Estimates, from a fitted model

For each compound: ML-estimated Debye temperature [K]; ML-estimated bulk modulus [GPa]
LuCoCu4: 298, 131
Na3Cd2Pt2F15: 248, 40.7
YPt2Ga: 239, 139
tetragonal In0.81Sn0.19 (I4/mmm, no. 139): 114, 41.8
Sr2Mn3P2O2: 309, 70
NdIn5Co: 252, 74
Na2CdGe: 223, 30.5
InLu2Pt2: 204, 115